Estimated by a model fitted to DFT

crystal	symmetry	system	functional	migration energy [eV]
SiC	P63mc	N(i), q = -3, 4H	ML-predicted r2SCAN	2.47